Estimates, from a fitted model

Columns: ML-estimated band-gap energy [electron volts]; ML-estimated highest phonon frequency [cm⁻¹]
NSiB6 2.62 1100
Ba3W2H2O10 [P21/c] 3.87 1900
InHg4As5.35Br0.65 0.62 240
BaNd0.02La1.98Te5O14 3.82 760
La0.3Nd0.7Nb4Se8 0.32 300
Ba2BiInS2Se3 1.93 300
Ba1.97Sr0.03HfTe2S2 1.04 330
CoC2(ON)2 3.86 2400